# Approximate values from a learned model for materials that may not exist

When NaDyTe2 [R-3m] is calculated with ML-HSE06 (remark: 4f levels left out), the predicted band gap is 1.78 eV.